# Neural-network predictions for materials that may not exist

ML-DFT-r2SCAN predicts that BaCo$_{4}$Ni$_{2}$SnGe$_{7}$ (space group Imm2) has an electrical resistivity at 300 K of 36 micro-ohm cm.
ML-DFT-r2SCAN gives Hf4Ge11BiIr13 (space group P-1) an electrical resistivity at 300 K of 79 micro-ohm cm.